# Properties predicted by machine learning for known or invented materials

With ML-HSE06 with spin-orbit coupling where it matters, averaged at 300 K, over all directions, we obtain for the cadmium zinc beryllium selenide CdZn₄Be₃Se₈ (No. 35) (carriers: holes) a mean hole mass in HSE06 of 0.66 mₑ.

Calculations on O migration by the vacancy mechanism in NdTiO3 (Pnma) (charge: -2, path: the easiest) with ML-r2SCAN+U on a learned potential's paths yield a migration barrier of 1.17 eV.

Calculations on a (112)-oriented surface of thulium sulfide Tm₂S₃ (No. 62) (from the bulk band edges) with ML-HSE06 (remark: 4f levels left out) yield an ionization energy of 6.02 eV.

Calculations on Si migration by the vacancy mechanism in Ru3AlSi2 (Pmma) (path: the easiest) with ML-r2SCAN on a learned potential's paths yield a migration barrier of 1.41 eV.

Calculations on a neutral vacancy on the S sublattice in Sc₄CS₃ (No. 139) (S-rich regime) with ML-r²SCAN yield a defect formation energy of 4.51 eV.

With ML-r²SCAN, we obtain for the (100) surface of Ti4Ir25 (I-43m) a surface energy of 2.86 J/m2.

Calculations on the calcium gallium bromide CaGa₂Br₈ (No. 12) with ML-r2SCAN+rVV10 yield a mean electron mass of 0.54 m_e.

Calculations on intermetallic CaPt₂Ga₇ (No. 139) with ML-r2SCAN+rVV10 yield a bulk modulus of 95 GPa.

Calculations on amorphous Hf58Y29Si9La4 oxide with ML-r2SCAN+rVV10 (remark: a learned potential made the glass) yield a Young's modulus of 127 GPa.

Calculations on the potassium yttrium indium nitride KY₄In₂N₃ (No. 166) with ML-r²SCAN yield a phonon-limited resistivity at 300 K of 37.2 μΩ cm.

With ML-r2SCAN+rVV10, quasi-harmonic to first order, we obtain for CuCd₂BS₄ (No. 166) a mean linear thermal expansion at 300 K by r2SCAN of 11.8 10⁻⁶/K.

With ML-RPBE, we obtain for the (20-21) surface of SrPdP (P63/mmc) an adsorption energy of O by RPBE of -0.41 eV.

Calculations on a-ZrO₂ with a GaMg metal gate with ML-r²SCAN (remark: a learned potential made the glass; this method failed a lab check) yield an effective work function of 3.56 eV.

Calculations on Fd-3m MgSc2S4(110) on I4/mmm Ba2SnO4(001) with ML-r2SCAN+rVV10 with HSE06 band edges yield a valence offset (film less substrate) of 0.19 eV.

With an ML model of a learned potential, we obtain for Ge₅₉Se₄₁ glass a density of 4.70 g/cm³.

Calculations on CsTi18Ca3C18O6 (F-43m) with ML-r²SCAN yield an energy of formation of -1.33 eV/atom.

With ML-HSE06, we obtain for a (111)-oriented surface of Br₂O₅ (No. 14) (from the bulk band edges) an ionization energy of 8.84 eV.

Calculations on non-crystalline Si0.53Al0.47OxNy (N/(N+O) = 0.52) with ML-r2SCAN+rVV10 (remark: a learned potential made the glass) yield a density of 2.97 g/cm³.

With ML-r²SCAN, we obtain for MgZnTe2 (Pnma) a bulk modulus of 34.9 GPa.

With ML-r2SCAN+rVV10 with HSE06 band edges, we obtain for 6H SiC(10-10) covered by HfO₂(111) (Fm-3m) a valence offset (film less substrate) of -2.17 eV.

With ML-r²SCAN, we obtain for MgO/Sc₂O₃-doped SiO₂ glass (16.9 mol% MgO and 5.8 mol% Sc₂O₃) (remark: a learned potential made the glass) a static dielectric constant of 5.72.

Calculations on ThSPo (No. 129) with ML-r²SCAN yield a bulk modulus of 65 GPa.

With ML-HSE06 + spin-orbit coupling, we obtain for the Ga₀.₃₁₂₅In₀.₆₈₇₅As/Al₀.₆₈₇₅In₀.₃₁₂₅As heterojunction, strained to GaAs (110) (remark: this method failed a lab check) a hole barrier from the first layer into the second of 0.48 eV.

Calculations on Se₅₂Si₃₁Ge₁₇ glass with ML-HSE06 (remark: a learned potential made the glass) yield an estimated gap without tail states of 2.25 eV.

With ML-r²SCAN, we obtain for YGe on AlGaN2(0001) an interface energy of 0.97 J/m².

With ML-r2SCAN+rVV10, we obtain for the rubidium indium tin chloride RbInSnCl₆ (No. 2) a bulk modulus of 14.9 GPa.

Calculations on RuAl(110) on YPO₄(100) (zircon type) with ML-r2SCAN+rVV10 (remark: this method failed a lab check) yield a work of separation of 0.84 J/m².

With ML-r²SCAN, we obtain for SiO₂-P₂O₅-TiO₂-GeO₂ glass (23.6 mol% TiO₂, 12.4 mol% P₂O₅ and 7.9 mol% GeO₂, balance SiO₂) (remark: a learned potential made the glass) a static dielectric constant of 5.82.

With ML-HSE06 + spin-orbit coupling, we obtain for the In₀.₆₈₇₅Ga₀.₃₁₂₅As₀.₅Sb₀.₅/InP heterojunction, strained to GaSb (001) (remark: this method failed a lab check) a hole barrier from the first layer into the second of 0.62 eV.

With ML-r²SCAN, we obtain for the (0001) surface of ZrTiCS (P-6m2) a surface energy of 1.67 J/m2.

With ML-r2SCAN+rVV10, we obtain for amorphous Zr17Se39Te44 (remark: a learned potential made the glass) a density of 5.18 g/cm³.

Calculations on the β-Al₀.₅In₀.₂₅Ga₁.₂₅O₃/β-Ga₀.₅Al₁.₅O₃ heterojunction, strained to β-Ga₂O₃ (−201) with an ML model of a dielectric-dependent hybrid + spin-orbit coupling (remark: this method failed a lab check) yield a hole barrier from the first layer into the second of 0.52 eV.